Surrogate-model predictions

ML-estimated r2SCAN+rVV10 run on loellingite iron diarsenide (010) with a trigonal tantalum hemicarbide (10-10) overlayer (remark: this method failed a lab check: work of separation) finished: work of separation = 3.7 J/m²
ML-estimated r2SCAN+rVV10 run on t-HfO2(101) with a hexagonal NdGa2(0001) overlayer (remark: this method failed a lab check: work of separation) finished: work of separation = 1.7 J/m²